Estimated by a model fitted to DFT

- ferroelectric orthorhombic HfO2, 1NN complex of substitutional La on the Hf site with a single In atom replacing Hf: estimated HSE06 pair binding energy (In_Hf(0) + La_Hf(+1) → In_Hf–La_Hf(+1)) 0.84 eV
- germanium, nearest-neighbor pair of a Li atom at an interstitial site and As at a Ge site: estimated HSE06 charge-conserving binding energy for As_Ge(+1) + Li_i(+1) → As_Ge–Li_i(+2) -0.33 eV
- monoclinic ZrO2, single K atom replacing Zr immediately neighbouring Ca at a site normally held by Zr: ML-estimated HSE06 binding energy (positive if they attract) (Ca_Zr(0) + K_Zr(-1) → Ca_Zr–K_Zr(-1)) 1.46 eV
- HfZrO4 (Pc), Al on Hf's site next to Mg on Zr's site, an ordered alloy: surrogate HSE06 pair binding energy (Al_Hf(0) + Mg_Zr(0) → Al_Hf–Mg_Zr(0)) 1.33 eV
- wurtzite AlN (P63mc), substitutional Mn on the Al sublattice next to interstitial C: ML-predicted HSE06 binding energy of the neutral pair 1.8 eV
- h-BN (P63/mmc), one Zr atom in place of a host B atom and O occupying one N site on neighbouring sites: surrogate HSE06 binding energy for E_F pinned at the conduction band's bottom 2.92 eV
- quartz-type GeO2, complex of a Ta_Ge substitution and a Co atom at an interstitial site: ML-HSE06 complex binding energy, Ta_Ge(+1) + Co_i(+1) → Ta_Ge–Co_i(+2) -0.64 eV
- β-Ga2O3, Ge on Ga's site next to Zn on Ga's site: ML-estimated HSE06 binding energy at E_F = mid-gap 0.52 eV